Formula  Space group  System  Method  Remark  (+1/0) CTL above the VBM [eV]
Cs3NbTeS3  R3m  Ba on Nb's site  ML-r2SCAN+rVV10 with HSE06 band edges  further charges may be stable  0.80
orthorhombic K2LiInAs2  Cmce  O(As)  ML-DFT-HSE06  further charges may be stable  1.08
TbPO4  C2/c  O vacancy  ML-DFT-HSE06  further charges may be stable; 4f levels left out  2.75
trigonal AgAcS2  P-3m1  Ag(i)  ML-r2SCAN with HSE06 band edges  further charges may be stable  2.44
rhombohedral Rb3AgSe2  R-3c  Rb(i)  ML-DFT-HSE06  further charges may be stable  2.65
orthorhombic Ca2In2O5  Ima2  Va(In)  ML-r2SCAN with HSE06 band edges  further charges may be stable  0.42
monoclinic C2H5NaO6S2Cd  P2_1/c  N(O)  ML-r2SCAN+rVV10 with HSE06 band edges  further charges may be stable  1.07
Cd4Se3Te  Pmn21  Te on Cd's site  ML-DD-RSH-CAM  further charges may be stable  0.85
tetragonal NdOBr  P4/nmm  Nd(i)  ML-r2SCAN with HSE06 band edges  further charges may be stable; 4f levels left out  4.13
tetragonal Ba3TiS5  I4/mcm  Cl(S)  ML-DD-RSH-CAM  further charges may be stable  2.36
ZnSiP2  I-42d  Zn on P's site  ML-DD-RSH-CAM  further charges may be stable  1.14
hexagonal La3ZnAlS7  P6_3  Zn(Al)  ML-r2SCAN with HSE06 band edges  further charges may be stable  0.41
rhombohedral LiSbF6  R-3  S(F)  ML-r2SCAN with HSE06 band edges  further charges may be stable  3.67
monoclinic NaAlSeS  Cc  Mg(Na)  ML-r2SCAN+rVV10 with HSE06 band edges  further charges may be stable  3.61
orthorhombic PtGe2O6  Pbcn  Ge(i)  ML-r2SCAN with HSE06 band edges  further charges may be stable  2.68
Zr3N4  I-43d  Mg on N's site  ML-DD-RSH-CAM  further charges may be stable  1.36
monoclinic K2LiInMo3O12  P2_1  Va(Li)  ML-DD-RSH-CAM  further charges may be stable  2.13
tetragonal La2P3N7  P-42_1m  Va(N)  ML-DFT-HSE06  further charges may be stable  2.71
La2Ag2O2TeSe  P4mm  Se vacancy  ML-DD-RSH-CAM  further charges may be stable  0.62
Cs3Y(PO4)2  P21  Eu on Y's site  ML-DD-RSH-CAM  further charges may be stable  1.90
tetragonal ordered Cd0.2Mg0.8Se  I-4m2  Se(Mg)  ML-r2SCAN with HSE06 band edges  further charges may be stable  0.84
orthorhombic Ba4MgSi2N6  Fddd  O(N)  ML-DFT-HSE06  further charges may be stable  2.55
trigonal ordered AgGa0.5Al0.5O2  P-3m1  Yb(Ag)  ML-DFT-HSE06  further charges may be stable  2.29
cubic AlP  F-43m  substitutional vanadium on the aluminum site  ML-DFT-HSE06  further charges may be stable  0.18